Sc3BO6 [R-3, rhombohedral] by ML-r²SCAN -> speed of sound (transverse waves) 5.0 km s⁻¹
magnesium hafnium oxide Mg2Hf7O16 [R-3, rhombohedral] by ML-r²SCAN -> P-wave velocity VP 6.1 km s⁻¹
Sc-In-Au compound ScInAu [I4mm, tetragonal] by ML-r²SCAN -> ΘD 237 K
thulium tin selenide Tm2SnSe5 [Pbam, orthorhombic] by ML-r²SCAN -> energy separation between the two highest valence bands 0.03 eV